These calculated values have been blurred a little, so none is exact

Calculations on an Y-for-La substitution paired with an Y-for-La substitution in A-type La2O3 with approximate HSE06 yield a (+/0) level relative to the valence band maximum of 1.01 eV. Calculations on an Y-for-Al substitution paired with a Ca-for-Al substitution in w-AlN with approximate HSE06 yield a (+/0) level relative to the valence band maximum of 0.13 eV.